Machine-learning estimates, not calculations

alpha-quartz SiO2 [P3_221], C–Zn defect pair (C_{Si}–Zn_{Si}) by ML-estimated HSE06 hybrid DFT (remark: shallow levels aren't counted) → (+/0) CTL above the VBM 0.81 eV